Surrogate-model predictions for known or invented materials:

[ML-r2SCAN] amorphous Si67Sc33 oxynitride with 18% N (remark: a learned potential made the glass): estimated gap with tail states = 3.42 eV
[ML-r2SCAN] melt-quenched amorphous Ge–Mg–O–N (25.1 at.% Ge, 14.1 at.% Mg, 53.5 at.% O and 7.3 at.% N) (remark: a learned potential made the glass): estimated gap with tail states = 2.99 eV
[ML-r2SCAN] melt-quenched amorphous Ta14.3Mg11.9Si8.7O65.1 (remark: a learned potential made the glass): estimated gap with tail states = 3.92 eV
[ML-HSE06] melt-quenched amorphous GaGeS (atomic ratio Ga:Ge:S = 13:24:63) (remark: a learned potential made the glass): estimated gap without tail states = 2.82 eV
[ML-HSE06] melt-quenched amorphous SbSe9 (remark: a learned potential made the glass): estimated gap without tail states = 1.87 eV
[ML-r2SCAN] amorphous La57Si23Al20 oxide (remark: a learned potential made the glass): estimated gap with tail states = 4.30 eV
[ML-HSE06] melt-quenched amorphous Al15.4Ta10.6Si8.2O65.9 (remark: a learned potential made the glass): estimated gap with tail states = 4.95 eV
[ML-r2SCAN] amorphous Si84Ta10Sr6 oxide (remark: a learned potential made the glass): estimated gap with tail states = 4.08 eV
[ML-r2SCAN] melt-quenched amorphous Y28.8Al7.9Si2.8O60.6 (remark: a learned potential made the glass): estimated gap with tail states = 4.16 eV
[ML-HSE06] amorphous Y45La39Si16 oxide (remark: a learned potential made the glass): estimated gap with tail states = 5.11 eV
[ML-HSE06] melt-quenched amorphous AsSbTeS (atomic ratio As:Sb:Te:S = 15:5:11:69) (remark: a learned potential made the glass): estimated gap without tail states = 2.14 eV
[ML-r²SCAN+D3] amorphous P14Sb24Se44Te18 (remark: a learned potential made the glass): estimated gap without tail states = 1.24 eV
[ML-HSE06] melt-quenched amorphous Ta16.3Si11Al4.1O68.7 (remark: a learned potential made the glass): estimated gap with tail states = 4.87 eV
[ML-r2SCAN] amorphous Si52Sc45Y3 oxide (remark: a learned potential made the glass): estimated gap with tail states = 4.32 eV
[ML-HSE06] melt-quenched amorphous AsTeSe (atomic ratio As:Te:Se = 26:60:14) (remark: a learned potential made the glass): estimated gap without tail states = 1.36 eV
[ML-HSE06] amorphous S14Te86 (remark: a learned potential made the glass): estimated gap without tail states = 1.16 eV
[ML-r²SCAN+D3] melt-quenched amorphous GeSeS (atomic ratio Ge:Se:S = 19:66:15) (remark: a learned potential made the glass): estimated gap without tail states = 1.86 eV
[ML-HSE06] melt-quenched amorphous SiAsTeS (atomic ratio Si:As:Te:S = 13:38:33:16) (remark: a learned potential made the glass): estimated gap without tail states = 1.77 eV
[ML-HSE06] amorphous As83Y17 oxide (remark: a learned potential made the glass): estimated gap with tail states = 4.51 eV
[ML-r2SCAN] amorphous Si78La15Ti7 oxynitride with 35% N (remark: a learned potential made the glass): estimated gap with tail states = 2.32 eV
[ML-HSE06] amorphous La77Mg20Ti3 oxide (remark: a learned potential made the glass): estimated gap with tail states = 4.67 eV
[ML-r2SCAN] melt-quenched amorphous Si–Sr–Ta–Ti–O–N (22.1 at.% Si, 7.9 at.% Sr, 4.9 at.% Ta, 2.6 at.% Ti, 48.1 at.% O and 14.4 at.% N) (remark: a learned potential made the glass): estimated gap with tail states = 2.62 eV
[ML-HSE06] melt-quenched amorphous Si–Ti–O–N (28.4 at.% Si, 7.5 at.% Ti, 48.7 at.% O and 15.4 at.% N) (remark: a learned potential made the glass): estimated gap with tail states = 3.18 eV
[ML-HSE06] amorphous Sb87Y13 oxide (remark: a learned potential made the glass): estimated gap with tail states = 3.55 eV
[ML-HSE06] melt-quenched amorphous SiSeS (atomic ratio Si:Se:S = 49:6:45) (remark: a learned potential made the glass): estimated gap without tail states = 2.77 eV
[ML-r²SCAN+D3] melt-quenched amorphous TiAsTeSe (atomic ratio Ti:As:Te:Se = 7:25:16:52) (remark: a learned potential made the glass): estimated gap without tail states = 1.37 eV
[ML-HSE06] melt-quenched amorphous Si–Ta–O–N (23.6 at.% Si, 10.6 at.% Ta, 50 at.% O and 15.8 at.% N) (remark: a learned potential made the glass): estimated gap with tail states = 3.46 eV
[ML-HSE06] melt-quenched amorphous Si–La–Al–O–N (17.1 at.% Si, 14.3 at.% La, 9.4 at.% Al, 37.9 at.% O and 21.3 at.% N) (remark: a learned potential made the glass): estimated gap with tail states = 4.06 eV
[ML-r²SCAN+D3] melt-quenched amorphous SnSiSe (atomic ratio Sn:Si:Se = 24:22:54) (remark: a learned potential made the glass): estimated gap without tail states = 1.82 eV
[ML-r2SCAN] melt-quenched amorphous Si24.5Al8.9Mg2.1O64.5 (remark: a learned potential made the glass): estimated gap with tail states = 4.74 eV
[ML-r²SCAN+D3] melt-quenched amorphous GeSiSbTe (atomic ratio Ge:Si:Sb:Te = 19:10:19:52) (remark: a learned potential made the glass): estimated gap without tail states = 1.05 eV
[ML-r2SCAN] melt-quenched amorphous Ta14.86Si9.69Sc6.79Sr0.97O67.69 (remark: a learned potential made the glass): estimated gap with tail states = 3.89 eV